In place of calculations or measurements, all entries below give a machine-learned model's estimate of what the named method would yield. Some random noise has been added.

Applied to chromium (110) on Zr-ended strontium zirconate (101) with boron impurities at 3.0e14 cm⁻² trapped beneath the film (remark: not checked against measurements), ML-r2SCAN gives the work of adhesion (energy per area to part the interface into relaxed surfaces, leaving the impurity where the energy is lower) as 1.8 J m⁻².
Applied to a film of tantalum (110) on TiO2-ended strontium titanate (001) with a sheet density of 1.2e15 oxygen atoms per cm² at the interface (remark: this method failed a lab check: a work of adhesion's change between two substrates), ML-r2SCAN+rVV10 gives the relaxed work of separation as 1.44 J m⁻².
At the ML-r2SCAN level, the work of separation (relaxed, with the impurity staying on whichever surface gives the lower energy) for vanadium nitride (001) coated with indium (101), with 0.50 ML of fluorine at the boundary (remark: not checked against measurements) is 0.67 J m⁻².
Checked the ML-r2SCAN relaxed interfacial work of separation for lead (001) bonded to lithium niobate (11$\bar{2}$0) with 13.5 atoms of hydrogen per square nanometre in between (remark: not checked against measurements) and got about 0.15 J m⁻².
The ML-r2SCAN work of separation (relaxed separated slabs minus the joined interface, per unit area, with the impurity on its preferred side) for the interface between nickel (111) and ruthenium dioxide (100) containing 7.2e14 atoms/cm² of fluorine (remark: not checked against measurements) is about 1.8 J m⁻².
Within the ML-r2SCAN approximation, the separation energy per unit area (after relaxation, impurity kept on the side that minimizes the energy) for copper (001)/nickel monosilicide (011) with 2/3 ML of fluorine between film and substrate (remark: not checked against measurements) takes the value 0.1 J m⁻².
What does ML-r2SCAN+rVV10 give for the work of separation (relaxed, with the impurity staying on whichever surface gives the lower energy) of tin (100) on aluminum fluoride (01$\bar{1}$2) with fluorine at a dose of 5.2e14 cm^-2 where the two meet (remark: this method failed a lab check: a work of adhesion's change between two substrates)? 1.04 J m⁻².
